Estimates for ideal, clean interfaces

crystal & theory & remark & work of separation [J/m²] \\
\hline
film of K(110) on BaO-terminated cubic perovskite-structured BaZrO$_{3}$(001) & ML-predicted r2SCAN+rVV10 & this method failed a lab check: a work of adhesion's change between two substrates & 0.31 \\
NbN(100) (Fm$\bar{3}$m) on Nb(111) (Im$\bar{3}$m) & ML-predicted r2SCAN+rVV10 & - & 2.95 \\
NbN(10$\bar{1}$1) (P$\bar{6}$m2) on ZrGe(110) (Pnma) & ML-predicted r2SCAN+rVV10 & - & 2.81 \\
Ti$_{3}$InN(110) (Pm$\bar{3}$m) on ZnGa$_{2}$O$_{4}$(110) (Fd$\bar{3}$m) & ML-predicted r2SCAN+rVV10 & this method failed a lab check: work of separation & 3.68 \\
AlAs(111)A (F$\bar{4}$3m) on La$_{2}$GeI$_{2}$(0001) (R$\bar{3}$m) & ML-predicted r2SCAN+rVV10 & - & 0.26 \\
Si(111) (Fd$\bar{3}$m) on SiO$_{2}$(110) (I$\bar{4}$2d) & ML-predicted r2SCAN+rVV10 & - & 1.97 \\
Ccce AuSn4(110) on Pm-3m NbO(100) & ML-predicted r2SCAN+rVV10 & - & 2.43 \\
Co(100) (Fm$\bar{3}$m) on NbRh$_{3}$(100) (Pm$\bar{3}$m) & ML-predicted r2SCAN+rVV10 & - & 4.82 \\
CsICl$_{2}$(10$\bar{1}$1) (R$\bar{3}$m) on ZnTe(110) (F$\bar{4}$3m) & ML-predicted r2SCAN+rVV10 & - & 0.53 \\
RbCl(100) (Fm$\bar{3}$m) on Sr$_{3}$SiO(010) (Pnma) & ML-predicted r2SCAN+rVV10 & - & 0.43 \\
RuAl(110) (Pm$\bar{3}$m) on RuB$_{2}$(100) (Pmmn) & ML-predicted r2SCAN+rVV10 & - & 4.96 \\
PdGe(101) (Pnma) on Mo$_{3}$Ge(100) (Pm$\bar{3}$n) & ML-predicted r2SCAN+rVV10 & - & 3.48 \\
Fd-3m SrPd2(111) on P63/mmc MoS2(0001) & ML-predicted r2SCAN+rVV10 & this method failed a lab check: work of separation & 1.24 \\
MoB(001) (I4$_{1}$/amd) on BaS(100) (Fm$\bar{3}$m) & ML-predicted r2SCAN+rVV10 & this method failed a lab check: work of separation & 1.11 \\
Pnma PbBr2(100) on I4/mmm K2UO4(001) & ML-predicted r2SCAN+rVV10 & - & 0.26 \\
film of La(111) on molybdenum disilicide-structured MoSi$_{2}$(101) & ML-predicted r2SCAN+rVV10 & this method has passed no lab check, and failed one on pairs that react & 3.15 \\
Pd$_{3}$Sn(100) (Pm$\bar{3}$m) on CrB(111) (Cmcm) & ML-predicted r2SCAN+rVV10 & - & 3.62 \\
TaN(10$\bar{1}$1) (P$\bar{6}$m2) on HfIr$_{3}$(100) (Pm$\bar{3}$m) & ML-predicted r2SCAN+rVV10 & - & 5.44 \\
P63/mmc Cr2AlC(10-10) on P63/mmc Tc(10-11) & ML-predicted r2SCAN+rVV10 & - & 3.51 \\
MoP$_{2}$(021) (Cmc2$_{1}$) on TaN(100) (Fm$\bar{3}$m) & ML-predicted r2SCAN+rVV10 & - & 2.41 \\
TaSe$_{3}$(001) (P2$_{1}$/m) on AuZn(100) (Pm$\bar{3}$m) & ML-predicted r2SCAN+rVV10 & - & 1.24 \\
P63/mmc C(0001) on Pm-3n W(100) & ML-predicted r2SCAN+rVV10 & - & 0.9 \\
Cu(110) (Fm$\bar{3}$m) on La$_{2}$Si$_{2}$O$_{7}$(001) (P2$_{1}$/c) & ML-predicted r2SCAN+rVV10 & this method failed a lab check: work of separation & 0.89 \\
NbAs(103) (I4$_{1}$md) on Ca$_{3}$BN$_{3}$(110) (P4/mmm) & ML-predicted r2SCAN+rVV10 & this method failed a lab check: work of separation & 1.08 \\